Estimates for ideal, clean interfaces

When rhombohedral B6As(10-11) grown on orthorhombic BiInO3(010) is calculated with ML-estimated r2SCAN+rVV10, the work of separation W_sep is 2.8 J m⁻².
We ran ML-estimated r2SCAN+rVV10 on Ruddlesden-Popper Ba2ZrS4(001) grown on rhombohedral Fe2O3(10-11) and found that its work of separation W_sep is 1 J m⁻².
When tetragonal Co2B(110) grown on bcc W(110) is calculated with ML-estimated r2SCAN+rVV10, the work of separation W_sep is 5.5 J m⁻².
When hexagonal Nb2GaC(0001) grown on cubic ZnSe(110) is calculated with ML-estimated r2SCAN+rVV10 (remark: this method failed a lab check: work of separation), the work of separation W_sep is 2.6 J m⁻².
When rock-salt TmN(100) grown on cubic InSb(100) is calculated with ML-estimated r2SCAN+rVV10, the work of separation W_sep is 0.8 J m⁻².
We ran ML-estimated r2SCAN+rVV10 on cubic LaMg2(111) grown on anti-Ruddlesden-Popper Ca4P2O(001) (remark: this method failed a lab check: work of separation) and found that its work of separation W_sep is 0.9 J m⁻².
When orthorhombic In4Se3(010) grown on cubic GaAs(100) is calculated with ML-estimated r2SCAN+rVV10, the work of separation W_sep is 0.5 J m⁻².
When orthorhombic AlO2H(100) grown on orthorhombic MgB4(001) is calculated with ML-estimated r2SCAN+rVV10, the work of separation W_sep is 0.9 J m⁻².
When a Mg(0001) coating on Mo2C(110) is calculated with ML-estimated r2SCAN+rVV10 (remark: this method has passed no lab check, and failed one on pairs that react), the work of separation W_sep is 2.9 J m⁻².
We ran ML-estimated r2SCAN+rVV10 on fcc Au(111) grown on orthorhombic LiC(011) (remark: this method failed a lab check: work of separation) and found that its work of separation W_sep is 1 J m⁻².
When hexagonal Tc(0001) grown on cubic AlAs(110) is calculated with ML-estimated r2SCAN+rVV10 (remark: this method failed a lab check: work of separation), the work of separation W_sep is 2.3 J m⁻².
We ran ML-estimated r2SCAN+rVV10 on trigonal PtSe2(0001) grown on hexagonal Hf(10-10) and found that its work of separation W_sep is 2.4 J m⁻².